Rough figures, taken from calculations and perturbed at random

Crystal, Space group, Case, Functional, Remark, Result
monoclinic zirconia, #14, C_O–N_O pair, approximate HSE06, a level of C_O–N_O may be missing, (2+/+) level relative to the valence band maximum 3.32 eV
monoclinic hafnium oxide, #14, Mg_Hf–Li_i pair, approximate HSE06, at or just beyond a band edge in HSE06, (−/2−) level relative to the valence band maximum 5.68 eV
corundum (alumina), -, Ga_Al–O_i pair, approximate HSE06, some electrons of Ga_Al–O_i(-4) may be the host's own; Ga_Al–O_i(-4) may not be converged, (2−/4−) level relative to the valence band maximum 7.69 eV
silicon, -, Se_Si–Ni_i pair, approximate HSE06, -, (+/0) level relative to the valence band maximum 0.61 eV